# Surrogate-model predictions (not simulated directly)

formula, space group, case, theory, remark, result
Ca1 Ir1 O3, Cmcm, "Ca_Ir + Ir_Ca antisite pair, charge: 0", ML-r²SCAN, -, swap energy ΔE_swap for two nearby atoms 4.22 eV
AgAlOS, Cc, (010) surface, ML-r²SCAN, -, E_vac − E_VBM 6.01 eV
amorphous Zr0.9Si0.1O1.22N0.52 on GaN, -, -, ML-r2SCAN with hybrid band edges, a learned potential made the glass; this method failed a lab check, conduction band offset Ec(Zr0.9Si0.1O1.22N0.52) − Ec(GaN) 0.82 eV
Cl2 Hg3 Se2, I213, As on the Se site, ML-r2SCAN+rVV10 with HSE06 band edges, further charges may be stable, acceptor ionization energy (0/-) 1.25 eV
Gd1 La11 O30 S6, P1, -, ML-r²SCAN, -, estimated energy band gap 3.66 eV
In2 Ir3 Si1, P63/mmc, (10-12) slab, ML-r²SCAN, -, surface energy γ 1.60 J m-2
Cu2 F8 Na1 Yb1, P2/c, -, ML-r²SCAN, -, modulus of rigidity 29.2 GPa
Gd5 Zn3, P63/mcm, "Gd_Zn + Zn_Gd antisite pair, charge: 0", ML-r²SCAN, -, swap energy ΔE_swap for two nearby atoms 1.54 eV
Ca4 O8 Zn1, R-3m, (01-12) slab, ML-r²SCAN, -, surface energy γ 0.65 J m-2
Nd2 O7 Zr2, Fd-3m, (211) slab, ML-RPBE, -, hydrogen adsorption energy calculated with the RPBE functional -0.99 eV
InGaAs2 covered by a-DyGaO3, -, -, ML-r2SCAN with hybrid band edges, a learned potential made the glass; this method failed a lab check; 4f levels left out, conduction band offset Ec(DyGaO3) − Ec(InGaAs2) 1.87 eV
Ag (001)/layered boron nitride-structured BN (0001) stack, -, -, ML-r2SCAN+rVV10 with HSE06 band edges, -, electron injection barrier 2.68 eV